{"formula": "Tl2CoC2S5", "sg": "C2/m", "xc": "ML-HSE06 hybrid DFT", "estimated band gap Eg [eV]": 1.8}
{"formula": "Ga38Sb31Sc31 glass", "xc": "ML-r2SCAN+rVV10", "remark": "a learned potential made the glass", "density ρ [g/cm3]": 5.4}
{"formula": "NiPd6Cu5", "sg": "Cmmm", "xc": "ML-r2SCAN meta-GGA", "ΔHf [eV/atom]": -0.1}
{"formula": "tetragonal Cu4CsS3(101) surface", "sg": "#123", "xc": "ML-r2SCAN meta-GGA", "E_vac − EF [eV]": 3.7}
{"formula": "amorphous Si0.85Al0.11Ta0.04O1.965", "xc": "ML-r2SCAN meta-GGA", "remark": "a learned potential made the glass", "E_form [eV/atom]": -2.9}
{"formula": "In(101)/ML PtTe2 junction", "xc": "ML-r2SCAN+rVV10 with HSE06 band edges", "remark": "this method failed a lab check", "Ec − EF at the interface [eV]": 0.6}
{"formula": "PdGe in contact with SiGe(110)", "xc": "ML-r2SCAN with HSE06 band edges", "remark": "this method failed a lab check", "Ec − EF at the interface [eV]": 0.8}
{"formula": "monoclinic Cu2Ta3Ti", "sg": "#11", "xc": "ML-r2SCAN meta-GGA", "shear modulus G [GPa]": 56}
{"formula": "interface of In0.9375Ga0.0625P0.5Sb0.5 with AlAs on a (110) InSb substrate", "xc": "ML-HSE06 + SOC", "remark": "this method failed a lab check", "hole barrier from In0.9375Ga0.0625P0.5Sb0.5 into AlAs [eV]": 0.2}
{"formula": "KFe(SeO3)2", "sg": "P-3m1", "xc": "ML-HSE06 hybrid DFT", "estimated band gap Eg [eV]": 3.3}
{"formula": "amorphous Ga5As6S78Te11", "xc": "an ML model of a learned potential", "density ρ [g/cm3]": 2.8}
{"formula": "tetragonal Rh2PtCu3Co6Sc12", "sg": "#129", "xc": "ML-r2SCAN meta-GGA", "ΔHf [eV/atom]": -0.5}
{"formula": "Ca2ZnFeO6", "sg": "C2/m", "case": "(100) surface", "xc": "an ML model of the study of adsorption in HSE06 (starting from r2SCAN's structures)", "HSE06 adsorption energy of CO [eV]": -1.0}
{"formula": "trigonal W2InScO8(10-12) surface", "sg": "#164", "xc": "ML-r2SCAN+U", "ionisation energy [eV]": 6.8}
{"formula": "Fe3Sn2", "sg": "R-3m", "xc": "ML-r2SCAN meta-GGA", "remark": "without LO-TO splitting", "highest optical phonon frequency at Γ [cm⁻¹]": 277}
{"formula": "amorphous Al88Sb12 oxynitride with 16% N", "xc": "ML-r2SCAN with HSE06's shift", "remark": "a learned potential made the glass; this method failed a lab check", "estimated E_Tauc [eV]": 4.1}